Estimates, from a fitted model

ML-estimated band gap energy [electron volts]
HfS1.8Te0.2 | 1.11
LiAl3O5 | 7.83
Sn₀.₁₁SePb₀.₈₉ | 0.10
Pr₀.₀₅Y₀.₉₅PO₄ | 8.41
Gd4 O4 Se3 | 1.81
K1 S7 V1 Zr2 | 1.20
Hg5 In2 S8 | 1.81
Li3CuPHClO5 | 3.22
Gd5 I1 O7 | 4.71
Ag1 K1 O3 Sn1 | 2.60
TiAgS2 | 0.70
C2 N2 O2 Zn1 | 4.98
K₁.₈₅Cu₀.₁₅Nd₂Ti₃O₁₀ | 3.08
Cu₀.₃₇₁Ag₀.₁₅₉Fe₀.₅₄Cr₂.₀₅Se₄ | 0.60
Hf1 Li2 N2 | 2.67
Cs7Mn0.2Fe6.8As8O34 | 2.31